Estimated by a model fitted to DFT

anatase TiO2 (I41/amd), interstitial Cr next to interstitial H by ML-DFT-HSE06 (remark: shallow levels aren't counted) => (2+/3+) charge transition level above the VBM 2.67 eV
Al1 N1 (P63mc, #186), C hopping between interstitial positions, wurtzite, q=0 by ML-predicted DFT-r2SCAN => migration barrier 1.67 eV